README: all listed values are machine-learned estimates of what the stated method would give and should not be cited as calculations or measurements. Some random noise has been added.

Turning to Rh(001) on La2O3(0001) (A-type sesquioxide structure) with H impurities at 5.6e14 cm⁻² between them (remark: this method failed a lab check: a work of adhesion's change between two substrates), the surrogate r2SCAN+rVV10 relaxed separation energy per unit area amounts to about 1.27 J/m2.
Question: For Ru(0001) in contact with TaB(111) (CrB structure) across an interface containing Cl impurities at 8.2e14 cm⁻² (remark: this method has passed no lab check, and failed one on pairs that react), what is the relaxed separation work in surrogate r2SCAN+rVV10? Answer: 0.75 J/m².
For a film of Ag(111) on B-type pentoxide-type Nb2O5(111) with C at a coverage of 0.14 ML at the interface (remark: this method failed a lab check: a work of adhesion's change between two substrates), the work of separation (relaxed separated slabs minus the joined interface, per unit area, with the impurity on its preferred side) expected from surrogate r2SCAN+rVV10 is 0.9 J/m2.
Density functional theory with surrogate r2SCAN puts the interfacial work of separation for the interface between V(110) and Y2O3(110) (bixbyite structure) containing Mn at a coverage of 0.17 ML (remark: not checked against measurements) at 1.9 J/m².
Result for the Ru(0001)/rock salt-type SrO(110) junction incorporating Si at an areal density of 13.4 nm^-2 (remark: not checked against measurements), surrogate r2SCAN level, relaxed separation work: 1.9 J/m2.
Surrogate r2SCAN puts the interfacial work of separation for the Bi(0001)/VC(001) (rock salt structure) stack with 10.7 atoms/nm² of H between the layers (remark: not checked against measurements) at 0.02 J/m².
We consider Rh(111) on monazite-type LaPO4(010) with an amount of S equivalent to 0.47 ML trapped beneath the film (remark: this method failed a lab check: a work of adhesion's change between two substrates), for which the surrogate r2SCAN+rVV10 relaxed work of adhesion is 0.3 J/m2.
Checked the surrogate r2SCAN+rVV10 relaxed separation work for TiSi2(010) (C49 structure) coated with Bi(0001), with C at 10.6 atoms per nm² at the boundary (remark: this method has passed no lab check, and failed one on pairs that react) and got about 0.38 J/m2.
In surrogate r2SCAN, the relaxed work of separation (cost per unit area of detaching the film, with the impurity on the more favourable face) associated with an interface holding S impurities at 6.6e14 cm⁻² between TiAl(101) and Ti-ended Mn5Si3-type Ti5Si3(10-11) (remark: not checked against measurements) is about 1.56 J/m².
Modelling a film of Ag(111) on YB6(111) (calcium hexaboride structure) with Cl at a dose of 8.1e14 cm^-2 at the interface (remark: this method has passed no lab check, and failed one on pairs that react) with surrogate r2SCAN+rVV10, one finds that the relaxed adhesion energy (work per area to split the interface, minimized over which surface keeps the impurity) is about 0.6 J/m².
The surrogate r2SCAN+rVV10 result for the impurity-modified work of separation of Pd2Si(0001) (Fe2P structure) covered first with 8.3 atoms/nm² of O and then with Ir(111) (remark: this method has passed no lab check, and failed one on pairs that react) is about 1.8 J/m².
Checked the surrogate r2SCAN work of separation (relaxed, with the impurity staying on whichever surface gives the lower energy) for TiO2-ended SrTiO3(001) (cubic perovskite structure) coated with In(101), with 6.6e14 N atoms per square centimetre at the boundary (remark: not checked against measurements) and got 0.7 J/m².
Within the surrogate r2SCAN+rVV10 approximation, the relaxed work of separation (cost per unit area of detaching the film, with the impurity on the more favourable face) for bixbyite-type Sc2O3(110) coated with Mg(0001), with a sheet density of 5.1e14 C atoms per cm² at the boundary (remark: this method failed a lab check: a work of adhesion's change between two substrates) takes the value 0.6 J/m2.
The surrogate r2SCAN prediction for the relaxed work of separation (cost per unit area of detaching the film, with the impurity on the more favourable face) of HfO2(110) (polar orthorhombic hafnia structure) coated with W(110), with 8.9 atoms of O per square nanometre at the boundary (remark: not checked against measurements) is 1.0 J/m2.
Our surrogate r2SCAN estimate of the relaxed work of separation for the interface between Ce(001) and Ta2C(01-12) (anti-CdI2 structure) containing H at a coverage of 1/3 ML (remark: not checked against measurements) is 2.93 J/m2.
